At the ML-r2SCAN with HSE06 band edges level, CuS2 on Si(110), with segregated Pd (remark: this method failed a lab check) shows an electron barrier of 0.38 eV. At the ML-r2SCAN with HSE06 band edges level, a VIr/AlGaSb2(001) Schottky junction (remark: this method failed a lab check) shows an electron barrier of 0.55 eV. At the ML-r2SCAN with HSE06 band edges level, a HfRu/Si(110) Schottky junction, with P segregated at the interface (remark: this method failed a lab check) shows an electron barrier of 0.36 eV. According to ML-r2SCAN with HSE06 band edges, Hf3Ge2 on 4H-SiC(0001) (remark: this method failed a lab check) has an electron barrier of 0.95 eV. At the ML-r2SCAN with HSE06 band edges level, TiCu2Al on InAs(110) (remark: this method failed a lab check) shows an electron barrier of -0.58 eV. According to ML-r2SCAN with HSE06 band edges, a Gd3Si5/InAs(001) Schottky junction (remark: this method failed a lab check; 4f levels left out) has an electron barrier of -0.59 eV. At the ML-r2SCAN with HSE06 band edges level, a VP/β-Ga2O3(100) Schottky junction (remark: this method failed a lab check) shows an electron barrier of 0.49 eV. According to ML-r2SCAN with HSE06 band edges, a Cu2Sb/diamond(111) Schottky junction (remark: this method failed a lab check) has an electron barrier of 4.17 eV. According to ML-r2SCAN with HSE06 band edges, a CoZn13/CdSe(0001) Schottky junction (remark: this method failed a lab check) has an electron barrier of -0.14 eV. At the ML-r2SCAN with HSE06 band edges level, a Hf5Ge3/c-BN(110) Schottky junction (remark: this method failed a lab check) shows an electron barrier of 3.02 eV. At the ML-r2SCAN with HSE06 band edges level, a TiCu2Al/ZnO(10-10) Schottky junction (remark: this method failed a lab check) shows an electron barrier of -0.23 eV. According to ML-r2SCAN with HSE06 band edges, a Ni3B/GaAs(001) Schottky junction (remark: this method failed a lab check) has an electron barrier of 0.68 eV. At the ML-r2SCAN with HSE06 band edges level, a VAu2/3C-SiC(001) Schottky junction (remark: this method failed a lab check) shows an electron barrier of 0.42 eV. According to ML-r2SCAN with HSE06 band edges, a Mg2Cu/4H-SiC(000-1) Schottky junction (remark: this method failed a lab check) has an electron barrier of 1.77 eV. According to ML-r2SCAN with HSE06 band edges, Fe3Si on Si(110), with segregated Al (remark: this method failed a lab check) has an electron barrier of 0.44 eV. At the ML-r2SCAN with HSE06 band edges level, a TiAl2/CdZnTe2(001) Schottky junction (remark: this method failed a lab check) shows an electron barrier of 0.68 eV.